Calculated results with some random noise added

approximate HSE06 run on α-Al2O3 (R-3c), vacant O site beside Y substituting for Al finished: complex binding energy, Y_Al(0) + v_O(-1) → Y_Al–v_O(-1) = 1.93 eV
approximate HSE06 run on wurtzite AlN, silicon at an aluminum site paired with an Y_Al substitution finished: binding energy for all-neutral constituents = 0.57 eV
approximate HSE06 run on monoclinic HfO2, N_O-Li_i complex (remark: N_O–Li_i(+6) may not be converged; N_O(+5) may not be converged) finished: binding energy (attraction positive) for N_O(+5) + Li_i(+1) → N_O–Li_i(+6) = -0.29 eV
approximate HSE06 run on 4H-SiC, complex of the O_C substitutional defect and the Ti-on-Si substitution at nearest-neighbour separation finished: +2/+1 charge-state transition energy above the VBM = 1.44 eV
approximate HSE06 run on wurtzite GaN (P63mc), interstitial Li beside Mn substituting for Ga finished: binding energy (Fermi level at the valence band's top) = -0.97 eV
approximate HSE06 run on HfSiO4 (I41/amd), complex of Al substituting for Si and N substituting for O finished: binding energy (positive if they attract) (Fermi level at the conduction band's bottom) = -1.19 eV
approximate HSE06 run on silicon, Al_Si-S_Si pair finished: E_B (neutral) = 2.16 eV
approximate HSE06 run on zinc-blende GaAs, nearest-neighbor pair of a vacant Ga site and a S atom occupying an As site finished: ε(0/-1) referenced to the valence band edge = 0.2 eV
approximate HSE06 run on monoclinic ZrO2, one F atom in place of a host O atom immediately neighbouring an interstitial F atom (remark: F_O–F_i can rearrange into a lower defect; the host may rearrange around F_i(0); F_i can rearrange into a lower defect) finished: complex binding energy for total charge +1 = 0.01 eV